Estimates for ideal, clean interfaces

ML-predicted r2SCAN+rVV10 predicts that the orthorhombic Y4C5(110)/cubic TmIn3(110) interface has an ideal work of separation of 1.6 J m-2.
ML-predicted r2SCAN+rVV10 gives the tetragonal In(101)/cubic K2SiF6(110) interface (remark: this method failed a lab check: work of separation) an ideal work of separation of 0.2 J m-2.
ML-predicted r2SCAN+rVV10 predicts that Im-3m Li(110) on P63/mmc MnBi(10-10) has an ideal work of separation of 1.5 J m-2.
ML-predicted r2SCAN+rVV10 predicts that Be(0001) on La2SiO5(−101) (X1 oxyorthosilicate structure) (remark: this method failed a lab check: a work of adhesion's change between two substrates) has an ideal work of separation of 1 J m-2.